Estimates, from a fitted model

# ML-estimated heat of formation [eV/atom]; ML-estimated melting point [K]; ML-estimated Debye temperature [kelvins]
Rb3P (P63/mmc) = -0.34 870 140
monoclinic V2S9 (C2/c) = -0.53 707 220
BiTe0.51IO0.49 = -0.63 786 130
NaOs3BrCl12 = -0.76 534 150
SnSiO4 = -2.50 1794 570
AgCo3Cs9Te2Se6 = -1.02 980 120
NiLu = -0.44 1466 230
RbBr2 = -1.35 588 110
Eu0.99Ca0.01O0.96 = -3.16 2412 350
Mn3B = -0.26 1606 570
Zr2Si3 = -0.83 2170 550
CoBrO4 = -0.43 720 290
Co2Sr = 0.11 1192 240
Ti2Gd3Rb2I6Cl6 = -1.88 1005 140
cubic Pd2Nd2O7 (Fd-3m) = -2.10 1830 450
GdP2 = -1.18 1728 340